Surrogate-model predictions

## amorphous Sc66Al28Ta6 oxide
ML-r2SCAN results
remark: a learned potential made the glass
formation energy: -3.4 eV/atom

## amorphous Sb85Ta12Al3 oxide
ML-r2SCAN results
remark: a learned potential made the glass
formation energy: -1.9 eV/atom